ML estimates for possibly hypothetical materials.

With ML-r2SCAN+U, we obtain for a (100) slab of monoclinic Ga7 O45 Pu2 Si14 W7 (space group P21/c, monoclinic) (from the bulk band edges) a valence band maximum below the vacuum level of 4.75 eV.

With ML-r2SCAN+U+rVV10, we obtain for a (510) slab of monoclinic Cl7 Na1 O2 Te2 (space group C2/c, monoclinic) (from the bulk band edges) a valence band maximum below the vacuum level of 7.31 eV.